tetragonal Pu$_{5}$AlTe$_{4}$ (space group I4/m), (001) surface plane; ML-r²SCAN+rVV10; work function: 3.3 eV
hexagonal Pd$_{6}$AlSi$_{2}$ (space group P$\bar{6}$2m), (10$\bar{1}$0) surface plane; ML-DFT-r2SCAN; work function: 4.7 eV
orthorhombic AgSb$_{2}$ (space group Immm), (103) surface plane; ML-r²SCAN+rVV10; work function: 4.5 eV
MnAu6Zn2 (space group C2/m), (010) surface; ML-DFT-r2SCAN; work function: 4.8 eV
hexagonal LaAlSiH$_{2}$ (space group P6$_{3}$/mmc), (10$\bar{1}$2) surface plane; ML-DFT-PBEsol; work function: 3.7 eV
CrRh7 (space group P4/mmm), (113) surface; ML-RPBE; work function: 4.7 eV
tetragonal CoIrSi$_{4}$ (space group P4/mmm), (100) surface plane; ML-DFT-r2SCAN; work function: 4.9 eV
hexagonal Ir$_{2}$SiO$_{6}$ (space group P6$_{3}$/mcm), (0001) surface plane; ML-DFT-r2SCAN; work function: 6.7 eV